* rhombohedral SnGe2TeS2 (R3, No. 146): ML-r²SCAN+rVV10 estimated least direct gap with spin-orbit coupling 1.0 eV
* monoclinic Tl3CeCl7 (Cm, No. 8): ML-HSE06 hybrid DFT estimated least direct gap with spin-orbit coupling 1.9 eV
* orthorhombic KWSbO6 (Ima2, No. 46): ML-r2SCAN meta-GGA estimated least direct gap with spin-orbit coupling 3.6 eV
* monoclinic C5H4PbN2I6Nb (P21/c, No. 14): ML-HSE06 hybrid DFT estimated least direct gap with spin-orbit coupling 1.7 eV
* monoclinic ZrI4 (P2/c, No. 13): ML-r²SCAN+rVV10 estimated least direct gap with spin-orbit coupling 1.9 eV
* orthorhombic BaZn(TeO3)I2 (Pnma, No. 62): ML-HSE06 hybrid DFT estimated least direct gap with spin-orbit coupling 4.1 eV
* monoclinic NdYU2Ga2O12 (P21, No. 4): ML-HSE06 hybrid DFT (remark: 4f levels left out) estimated least direct gap with spin-orbit coupling 3.5 eV
* monoclinic Ra2OIF (C2/m, No. 12): ML-r²SCAN+rVV10 estimated least direct gap with spin-orbit coupling 3.0 eV
* monoclinic Ga2VI3Br (Cm, No. 8): ML-r²SCAN+rVV10 estimated least direct gap with spin-orbit coupling 1.7 eV
* La2CdHfO6 (R-3): ML-r2SCAN meta-GGA estimated least direct gap with spin-orbit coupling 4.3 eV
* orthorhombic Ba2SnO4 (Imma, No. 74): ML-r2SCAN meta-GGA estimated least direct gap with spin-orbit coupling 3.1 eV
* cubic ordered Na0.5K0.5CaCl3 (Pa-3, No. 205): ML-HSE06 hybrid DFT estimated least direct gap with spin-orbit coupling 6.8 eV
* triclinic Rb4Tl2GaBS8 (P-1, No. 2): ML-r²SCAN+rVV10 estimated least direct gap with spin-orbit coupling 2.1 eV
* cubic Cs3MgTaB3F19 (Fd-3m, No. 227): ML-HSE06 hybrid DFT estimated least direct gap with spin-orbit coupling 8.1 eV
* orthorhombic Tl2(HF2)F (Immm, No. 71): ML-HSE06 hybrid DFT estimated least direct gap with spin-orbit coupling 4.2 eV
* orthorhombic OsIn2 (Fddd, No. 70): ML-r2SCAN meta-GGA estimated least direct gap with spin-orbit coupling 0.5 eV